{"formula": "Tl(0001) on top of ruthenium diboride-structured RuB2(110)", "xc": "ML-r2SCAN+rVV10", "remark": "this method failed a lab check", "W_sep [J/m²]": 1.60}
{"formula": "monoclinic La3Zr3Si2Cl3O13", "sg": "Cm", "case": "lithium interstitial (Li_i)", "xc": "an ML model of the study of a defect (r2SCAN+rVV10, against HSE06's band edges)", "remark": "further charges may be stable", "formation energy of the defect with the Fermi level at mid-gap, under growth conditions that favour it [eV]": -0.80}
{"formula": "tetragonal Ni4Rh4Zn", "sg": "I4/mmm", "xc": "ML-r2SCAN meta-GGA", "estimated electronic band gap [eV]": 0.00}
{"formula": "orthorhombic Nb4Mo3Rh", "sg": "Pmmm", "xc": "ML-r2SCAN meta-GGA", "ΔE_f [eV/atom]": -0.19}
{"formula": "Cr3Ge contact to c-BN(110)", "xc": "ML-r2SCAN with HSE06 band edges", "remark": "this method failed a lab check", "E_c − E_F at the interface [eV]": 3.08}
{"formula": "tetragonal Sr2HfO4", "sg": "P42/ncm", "case": "rhodium on the hafnium site (RhHf)", "xc": "an ML model of the study of a defect (r2SCAN, against HSE06's band edges, with one trapped carrier's self-interaction removed)", "remark": "further charges may be stable", "formation energy of the defect with the Fermi level at mid-gap, under growth conditions that favour it [eV]": 0.26}
{"formula": "ZnSe/InAs on In0.75Al0.25As(001)", "xc": "ML-HSE06 + SOC", "remark": "this method failed a lab check", "valence band offset of ZnSe with respect to InAs [eV]": -0.69}
{"formula": "Ga3Be on amorphous HfSiO4", "xc": "ML-r2SCAN meta-GGA", "remark": "a learned potential made the glass; this method failed a lab check", "effective work function of the metal on the dielectric [eV]": 4.14}